TaMnCr28CN [Amm2] was studied in ML-r²SCAN, where its density equals 7.17 g/cm³.
Sr8Cu4Si7SnO28 [P-421m] was studied in ML-r2SCAN and HSE06, where its strongest infrared line's intensity equals 4119 km/mol.
VBi [Pmmn] was studied in ML-r2SCAN+rVV10, where its magnetisation equals 0.003 T.
Within ML-r²SCAN, Rh2Si [P-62m] is found to have a mean interband ε2 from 800 to 2500 nm of 43.4.